formula, space group, theory, G [GPa]
tetragonal Nb7Mo, #139, ML-DFT (r2SCAN), 27
orthorhombic Sc2HfIr, #63, ML-DFT (r2SCAN), 39
orthorhombic ordered Ge0.875Si0.125O2, #65, ML-r2SCAN+rVV10, 160
rhombohedral ordered Mg1.5Zn3.5Ag, #166, ML-DFT (r2SCAN), 41
rhombohedral La3IrCu, #146, ML-DFT (r2SCAN), 11
CaSi2Se5, Pbam, ML-r2SCAN+rVV10, 18
tetragonal TiNi4Al8, #139, ML-DFT (r2SCAN), 95
monoclinic YMg3Ag, #11, ML-DFT (r2SCAN), 20
rhombohedral Sc4Ta3C7, #166, ML-DFT (r2SCAN), 168
Mg2Rh2Sb3, C2/m, ML-DFT (r2SCAN), 33
Ca4Be3P8Pd6, C2/m, ML-DFT (r2SCAN), 46
monoclinic BaPt2Sn2, #11, ML-r2SCAN+rVV10, 25
monoclinic PbZn8Sn3O16, #3, ML-r2SCAN+U, 58
orthorhombic BaCdS2, #62, ML-r2SCAN+rVV10, 23
ZnGa4Se5, P-3m1, ML-DFT (r2SCAN), 15
Ni2Te3Se, C2/m, ML-DFT (r2SCAN), 21
monoclinic Mg2Sn2Sb3N, #5, ML-r2SCAN+rVV10, 21
tetragonal Sc5TlCo2, #140, ML-r2SCAN+rVV10, 24
rhombohedral GeRu3As8, #148, ML-DFT (r2SCAN), 98
hexagonal ZnInGeN3, #169, ML-r2SCAN+rVV10, 79
hexagonal KV4Br8, #187, ML-DFT (r2SCAN), 8
La2Ir2Al3, C2/m, ML-DFT (PBEsol), 44
hexagonal RbLiTe, #194, ML-r2SCAN+rVV10, 13
La4Ti9Hf4S30, C2/m, ML-DFT (r2SCAN), 29